Estimates, from a fitted model

Each compound, then its ML-estimated lattice parameter a [Å]
Zr2Ga0.64As0.36C (P63/mmc) | 3.358
Fe3HfRb2F12 (R-3m, no. 166) | 6.39
Ca2Cu3Se2O2 (I4/mmm, no. 139) | 3.872
GaRb2KF6 (Fm-3m, no. 225) | 8.72
ErGe2Pt2 (I4/mmm, no. 139) | 4.274
In4Al5 (P63/mmc, no. 194) | 4.237
Cd0.98W0.02 (P63/mmc, no. 194) | 3.675
Sr2CuTe0.13W0.87O6 (I4/m, no. 87) | 5.412
EuPrNaH2O2 (I4/mmm, no. 139) | 3.915
Nd0.25Sm0.75S1.007O0.015 (Fm-3m, no. 225) | 6.43
Re0.2Mo0.8Sn2 (P63/mmc, no. 194) | 7.83
TeAs4Rh6 (P-6m2, no. 187) | 7.17
Mn2LaBaS6 (P4/mmm, no. 123) | 6.167
Mn3Cu0.83Sn0.17N0.86 (Pm-3m, no. 221) | 4.025
IrMnSr3O6 (R-3c, no. 167) | 10.02
MgRb6O4 (P63mc, no. 186) | 8.53
CaAl2H8 (P42/m, no. 84) | 5.796
LuCoGa4Ge2 (R-3m) | 4.142
Tm0.4Y0.6B2Ru3 (P6/mmm, no. 191) | 5.997
EuB3C15N9F15 (P63/m) | 10.33
Li3TaSe4 (P-43m, no. 215) | 6.63
Cr0.96Re0.04O2 (P42/mnm, no. 136) | 4.427
YLaAs2O8 (I41/amd, no. 141) | 6.74
Y3SiRbS7 (P63, no. 173) | 9.90
In2GdSi2 (I4/mmm, no. 139) | 4.342
YAl0.42Si1.58 (P6/mmm, no. 191) | 4.544
Li3C60 (Pm-3n, no. 223) | 4.529
TmLiGe (P-62m, no. 189) | 6.54
Tb3InO (Pm-3m) | 4.765
Al8Re2W4 (R-3, no. 148) | 5.793
Hf3SO9 (P-3) | 6.36
Yb2Ba3SO5 (P4/mmm, no. 123) | 4.445